Formula  Symmetry  Case  Method  Remark  Result
amorphous silicon-sulfur (13 at.% Si and 87 at.% S)  -  -  ML-r²SCAN with HSE06's shift  a learned potential made the glass; this method failed a lab check  estimated Tauc gap 2.57 eV
triclinic Rb9Ti2O9  P-1  -  ML-HSE06 hybrid DFT  -  estimated electronic band gap 1.93 eV
Ga(010) deposited on Mo2C(101)  -  -  ML-r²SCAN+rVV10  this method failed a lab check  work of separation (WoS) 2.98 J m-2
Hf2Sm2O7 on top of GaN  -  -  ML-r²SCAN with hybrid band edges  a learned potential made the glass; this method failed a lab check; 4f levels left out  electron barrier height 1.65 eV
tetragonal NbSiAs  P4/nmm  -  ML-r2SCAN meta-GGA  -  Drude plasma frequency 2.28 eV
Al3Te5  P21  -  ML-r2SCAN meta-GGA  -  static εr 10.1
rhombohedral Zr3Fe19SiB7  R-3m  (01-18) surface  ML-r2SCAN meta-GGA  -  specific surface energy 2.63 J m-2
a-Si35P3.5O27.1N34.4  -  -  ML-r²SCAN with HSE06's shift  a learned potential made the glass; this method failed a lab check  estimated Tauc gap 5.03 eV